Q: What does ML-HSE06 give for the (011) orthorhombic AuCdLaSTe2 surface in Cmcm, No. 63 (from the bulk band edges)?
A: The ionisation energy is 5.53 eV.

Q: What does ML-r2SCAN+rVV10 give for a neutral oxygen vacancy in orthorhombic Ba3GeO2Ti in Amm2, No. 38 (O-rich regime)?
A: The defect formation enthalpy ΔHf is 6.60 eV.

Q: What does ML-r2SCAN with HSE06 band edges give for Cr3Ga/SiGe(001) (remark: this method failed a lab check)?
A: The n-SBH is 0.65 eV.

Q: What does ML-r2SCAN give for the (0001) surface of MgTiS2B3 in R-3m?
A: The E_vac − EF is 5.41 eV.

Task: estimate the ML-r2SCAN+rVV10 result for monoclinic C6H9BrINO in P21/c, No. 14.
Answer: electron effective mass 5.3 m0

Task: estimate the ML-r2SCAN on a learned potential's paths result for barium diffusion via vacancies in orthorhombic BaO3Si in P212121, No. 19 (ion charge: 2, path: the easiest).
Answer: migration energy 0.98 eV

Task: estimate the ML-r2SCAN result for an isolated Ag impurity in face-centered cubic Al.
Answer: ΔH_sol (elemental solute reference) 0.21 eV

Task: estimate the ML-r2SCAN+rVV10 with HSE06 band edges result for Zn(0001) on NaTaO3(001) (orthorhombic perovskite structure).
Answer: n-SBH 0.13 eV

Q: What does ML-r2SCAN+rVV10 give for tetragonal GaNbRh2 in I4/mmm, No. 139?
A: The bulk modulus is 241 GPa.

Task: estimate the ML-r2SCAN result for rhombohedral Ba2O16Zr7 in R-3, No. 148.
Answer: ΔEf -3.66 eV atom⁻¹

Task: estimate the ML-r2SCAN result for trigonal CaNi3W2 in P3121, No. 152.
Answer: bulk modulus 156 GPa

Q: What does ML-r2SCAN give for an isolated Ge impurity in body-centered tetragonal In?
A: The ΔH_sol (elemental solute reference) is 0.75 eV.